Predictions of a model fitted to DFT.

Formula; Symmetry; Case; Functional; Remark; Result
monoclinic CoO(O2); #15; (22-1) face; ML-r²SCAN; -; ionization potential 6.64 eV
orthorhombic Zn4Se3S; #31; V_S; ML-DD-RSH-CAM; further charges may be stable; transition level above valence band (0/-1) 2.87 eV
cubic CsBC3ClH9; #198; V_H^{0}, μ_H at the H-rich limit; ML-r²SCAN; -; defect formation energy 1.96 eV
Cu7CdFe8Sn16; I-4; (112) surface; ML-r²SCAN; -; surface energy 0.83 J/m²
NdInTe2; P21/m; (011) surface; ML-r2SCAN+rVV10; 4f levels left out; ionization potential 4.67 eV
cubic Rb2BeGeO4(100) surface; #216; -; ML-r²SCAN; -; ionization potential 4.05 eV
amorphous P0.44Bi0.43B0.13O1.94; -; -; ML-r²SCAN; a learned potential made the glass; static dielectric constant 14.6
In2O5; Cc; -; ML-r2SCAN+rVV10; -; hole mass 5.0 m_e
metavariscite-type InPO4·2H2O; -; -; ML-GGA-PBEsol; -; bulk modulus 50.2 GPa
triclinic Na32Mn7HfO32; #1; -; ML-HSEsol; -; predicted band gap 2.35 eV
monoclinic Ba2In2O5; #15; -; ML-r²SCAN; -; energy of formation -2.28 eV per atom
amorphous Ge0.12Si0.23As0.65; -; -; ML-r2SCAN with HSE06's shift; "a learned potential made the glass; this method failed a lab check"; predicted Tauc gap 1.04 eV
B0.6Sr0.4O1.5/indium arsenide interface; -; -; ML-r2SCAN with hybrid band edges; "a learned potential made the glass; this method failed a lab check"; electron barrier 4.09 eV
Ag(001) on Y2Si2O7(110) (thortveitite structure); -; -; ML-r2SCAN+rVV10 with HSE06 band edges; -; electron barrier 2.53 eV
trigonal Ag2BaS2 (0001)/B1 potassium iodide (100), coincidence cell 2; -; -; ML-r2SCAN+rVV10; this method failed a lab check; work of separation 0.45 J/m²
amorphous Si81B12Sn7 oxide; -; -; ML-r2SCAN with HSE06's shift; "a learned potential made the glass; this method failed a lab check"; predicted Tauc gap 5.76 eV
hexagonal Zr8BeB7Bi4; #187; -; ML-r²SCAN; -; plasma frequency 3.41 eV
platinum (001)/Si-ended pentatungsten trisilicide (110) (W5Si3 structure); -; -; ML-r2SCAN+rVV10; this method failed a lab check; work of separation 4.58 J/m²
hexagonal ZnB3Sb3O13; #194; -; ML-r2SCAN, quasi-harmonic to first order; -; mean linear thermal expansion at 300 K by r2SCAN 3.7 10⁻⁶/K
cubic MgNiGe(100) surface; #216; -; ML-r²SCAN; -; surface energy 1.27 J/m²
orthorhombic Zr3NiC; #63; -; ML-r²SCAN; -; predicted band gap 0.00 eV
Nb; -; Ag in dilute solid solution; ML-r²SCAN; -; heat of solution from its element 0.70 eV
W3Te2Se4; P-6m2; interstitial B, in the growth that favours it most; ML-r2SCAN+rVV10 with HSE06 band edges; further charges may be stable; formation energy with Fermi level in mid gap 2.89 eV
Ag3VTe4; P-43m; Ru on Te's site; ML-r2SCAN+rVV10 with HSE06 band edges; further charges may be stable; transition level above valence band (0/-1) 0.48 eV